# Surrogate-model predictions for possibly hypothetical materials

V3Cr3MoRu2Cl18 (P312) by ML-r²SCAN+U+rVV10 -> density 3.51 g/cm³